PbCO3 in No. 62, H_i
functional: ML-r2SCAN with HSE06 band edges
remark: further charges may be stable
donor level (+1/0) above Ev: 3.21 eV

Sr2GaGeN in P21/m, Gd on Sr's site
functional: ML-HSE06
remark: further charges may be stable; 4f levels left out
donor level (+1/0) above Ev: 0.45 eV

PtSiS in No. 198, F_S
functional: ML-r2SCAN+rVV10 with HSE06 band edges
remark: further charges may be stable
donor level (+1/0) above Ev: 1.68 eV

Nb2NiRuSn2 in No. 122, Cr_Sn
functional: ML-r2SCAN with HSE06 band edges
remark: further charges may be stable
donor level (+1/0) above Ev: 0.22 eV

Li2(OH)I in Pnma, Nb on H's site
functional: ML-HSE06
remark: further charges may be stable
donor level (+1/0) above Ev: 3.23 eV

HgTe in No. 186, Hg_i
functional: ML-r2SCAN with HSE06 band edges
remark: further charges may be stable
donor level (+1/0) above Ev: 0.19 eV

ZnCd2SnSbP5 in No. 15, Er_Cd
functional: ML-r2SCAN+rVV10 with HSE06 band edges
remark: further charges may be stable; 4f levels left out
donor level (+1/0) above Ev: 1.13 eV

Al4SnO7 in No. 31, H_O
functional: ML-r2SCAN with HSE06 band edges
remark: further charges may be stable
donor level (+1/0) above Ev: 3.31 eV

Mg30HgZnSe31 in No. 6, Zr_Hg
functional: ML-DD-RSH-CAM
remark: further charges may be stable
donor level (+1/0) above Ev: 2.46 eV

ordered Sc0.25Ga0.75N in No. 8, Ga_i
functional: ML-r2SCAN with HSE06 band edges
remark: further charges may be stable
donor level (+1/0) above Ev: 3.30 eV

Ba3ZnO4 in No. 65, Ba_Zn
functional: ML-DD-RSH-CAM
remark: further charges may be stable
donor level (+1/0) above Ev: 1.31 eV

Li3BN2 in P21/c, S on N's site
functional: ML-r2SCAN with HSE06 band edges
remark: further charges may be stable
donor level (+1/0) above Ev: 3.15 eV

Ra3(AsO4)2 in No. 166, Se_As
functional: ML-HSE06
remark: further charges may be stable
donor level (+1/0) above Ev: 4.13 eV

ZnGeN2 in No. 33, O_N
functional: ML-HSE06
remark: further charges may be stable
donor level (+1/0) above Ev: 3.26 eV

HfTiV4Mo2O20 in P-3m1, V on Mo's site
functional: ML-DD-RSH-CAM
remark: further charges may be stable
donor level (+1/0) above Ev: 1.86 eV

MgGeO3 in No. 148, Ge_Mg
functional: ML-r2SCAN with HSE06 band edges
remark: further charges may be stable
donor level (+1/0) above Ev: 4.03 eV

Ni3HgO4 in No. 65, Si_Ni
functional: ML-r2SCAN with HSE06 band edges
remark: further charges may be stable
donor level (+1/0) above Ev: 1.53 eV

Ba2ZrS4 in No. 11, V_S
functional: ML-HSE06
remark: further charges may be stable
donor level (+1/0) above Ev: 2.61 eV

BaHf(BO3)2 in R-3c, Si on B's site
functional: ML-DD-RSH-CAM
remark: further charges may be stable
donor level (+1/0) above Ev: 5.25 eV

MnBeCr2S8 in No. 146, S_Cr
functional: ML-r2SCAN+rVV10 with HSE06 band edges
remark: further charges may be stable
donor level (+1/0) above Ev: 0.55 eV

KThF5 in C2/c, K vacancy
functional: ML-DD-RSH-CAM
remark: further charges may be stable
donor level (+1/0) above Ev: 2.30 eV

HgCd3Te4 in P-4m2, In on Hg's site
functional: ML-HSE06
remark: further charges may be stable
donor level (+1/0) above Ev: 1.11 eV

BaSr2MgSi2O8 in No. 164, N_O
functional: ML-HSE06
remark: further charges may be stable
donor level (+1/0) above Ev: 1.24 eV

Mg2GeSe4 in Pnma, Se vacancy
functional: ML-DD-RSH-CAM
remark: further charges may be stable
donor level (+1/0) above Ev: 1.15 eV

CaSc2S4 in No. 62, Zr_Sc
functional: ML-HSE06
remark: further charges may be stable
donor level (+1/0) above Ev: 2.06 eV

Zn2BeO3 in No. 44, Y_Zn
functional: ML-HSE06
remark: further charges may be stable
donor level (+1/0) above Ev: 3.53 eV

Sr2CrO3 in No. 2, V_O
functional: ML-r2SCAN with HSE06 band edges
remark: further charges may be stable
donor level (+1/0) above Ev: 1.35 eV

Sr6Pd5O15 in C2, interstitial H
functional: ML-HSE06
remark: further charges may be stable
donor level (+1/0) above Ev: 1.62 eV

SrLaMgTaO6 in No. 7, Al_Mg
functional: ML-HSE06
remark: further charges may be stable
donor level (+1/0) above Ev: 5.12 eV

CdP2 in I4122, Se on P's site
functional: ML-HSE06
remark: further charges may be stable
donor level (+1/0) above Ev: 1.40 eV

Sr7Zr(BO3)6 in R-3, Nb on Zr's site
functional: ML-r2SCAN with HSE06 band edges
remark: further charges may be stable
donor level (+1/0) above Ev: 3.27 eV

RaSrO2 in No. 166, V_O
functional: ML-r2SCAN with HSE06 band edges
remark: further charges may be stable
donor level (+1/0) above Ev: 3.64 eV